{"compound": "Ta-Ru-Pt-Rh compound TaRu2Pt12Rh11", "space_group": "Pm", "method": "ML-r²SCAN", "mean linear thermal expansion at 300 K [ppm/K]": 9}
{"compound": "Sc4Tl3Co2Pb6", "space_group": "Cmmm", "method": "ML-r²SCAN, quasi-harmonic to first order", "mean linear thermal expansion at 300 K by r2SCAN [10⁻⁶/K]": 20}
{"compound": "bismuth arsenide (BiAs2)", "space_group": "Pa-3", "method": "ML-r²SCAN+rVV10, quasi-harmonic to first order", "mean linear thermal expansion at 300 K by r2SCAN [10⁻⁶/K]": 10}
{"compound": "hafnium telluride (Hf3Te2)", "space_group": "I4/mmm", "method": "ML-r²SCAN+rVV10", "mean linear thermal expansion at 300 K [ppm/K]": 10}
{"compound": "Zr2Co2SeP", "space_group": "P-4m2", "method": "ML-r²SCAN, quasi-harmonic to first order", "mean linear thermal expansion at 300 K by r2SCAN [10⁻⁶/K]": 9}
{"compound": "lithium zinc fluoride (Li4ZnF2)", "space_group": "R3m", "method": "ML-r²SCAN, quasi-harmonic to first order", "mean linear thermal expansion at 300 K by r2SCAN [10⁻⁶/K]": 31}
{"compound": "Sr2Si (distrontium silicide)", "space_group": "Pnma", "method": "ML-r²SCAN, quasi-harmonic to first order", "mean linear thermal expansion at 300 K by r2SCAN [10⁻⁶/K]": 14}
{"compound": "ScFe2CP", "space_group": "Cmcm", "method": "ML-r²SCAN", "mean linear thermal expansion at 300 K [ppm/K]": 8}
{"compound": "KAlSiO4", "space_group": "P6_3", "method": "ML-r²SCAN+rVV10, quasi-harmonic to first order", "mean linear thermal expansion at 300 K by r2SCAN [10⁻⁶/K]": 8}
{"compound": "Al2Zn3SiSn2As8", "space_group": "Pm", "method": "ML-r²SCAN+rVV10, quasi-harmonic to first order", "mean linear thermal expansion at 300 K by r2SCAN [10⁻⁶/K]": 6}
{"compound": "B16SbAs15", "space_group": "I-43m", "method": "ML-r²SCAN+rVV10, quasi-harmonic to first order", "mean linear thermal expansion at 300 K by r2SCAN [10⁻⁶/K]": 4}
{"compound": "zinc iron cobalt oxide (Zn3FeCo7O15)", "space_group": "P-1", "method": "ML-r²SCAN", "mean linear thermal expansion at 300 K [ppm/K]": 6}
{"compound": "AlSbO4", "space_group": "Cmmm", "method": "ML-r²SCAN, quasi-harmonic to first order", "mean linear thermal expansion at 300 K by r2SCAN [10⁻⁶/K]": 5}
{"compound": "C8H8N2O3", "space_group": "P-1", "method": "ML-r²SCAN", "mean linear thermal expansion at 300 K [ppm/K]": 21}
{"compound": "zirconium ruthenium oxide (Zr26RuO54)", "space_group": "Fm-3m", "method": "ML-r²SCAN, quasi-harmonic to first order", "mean linear thermal expansion at 300 K by r2SCAN [10⁻⁶/K]": 9}
{"compound": "Ce2CI", "space_group": "P6_3/mmc", "method": "ML-r²SCAN, quasi-harmonic to first order", "mean linear thermal expansion at 300 K by r2SCAN [10⁻⁶/K]": 14}
{"compound": "strontium carbide (SrC3)", "space_group": "C2/m", "method": "ML-r²SCAN", "mean linear thermal expansion at 300 K [ppm/K]": 13}
{"compound": "Cr2InSi", "space_group": "P63/mmc", "method": "ML-r²SCAN, quasi-harmonic to first order", "mean linear thermal expansion at 300 K by r2SCAN [10⁻⁶/K]": 13}
{"compound": "manganese bismuth germanide (Mn3Bi9Ge)", "space_group": "P6_3/mmc", "method": "ML-r²SCAN", "mean linear thermal expansion at 300 K [ppm/K]": 17}
{"compound": "CdCu2SnPt6Pb4S8", "space_group": "Pmn2_1", "method": "ML-r²SCAN", "mean linear thermal expansion at 300 K [ppm/K]": 10}
{"compound": "Na4ThMo4O16", "space_group": "I41/a", "method": "ML-r²SCAN, quasi-harmonic to first order", "mean linear thermal expansion at 300 K by r2SCAN [10⁻⁶/K]": 17}
{"compound": "titanium nickel nitride (Ti3NiN)", "space_group": "Pm-3m", "method": "ML-r²SCAN, quasi-harmonic to first order", "mean linear thermal expansion at 300 K by r2SCAN [10⁻⁶/K]": 7}
{"compound": "ScC (scandium monocarbide)", "space_group": "Fm-3m", "method": "ML-r²SCAN, quasi-harmonic to first order", "mean linear thermal expansion at 300 K by r2SCAN [10⁻⁶/K]": 8}
{"compound": "Li3PSe4 (lithium tetraselenophosphate)", "space_group": "Pmn2_1", "method": "ML-r²SCAN", "mean linear thermal expansion at 300 K [ppm/K]": 20}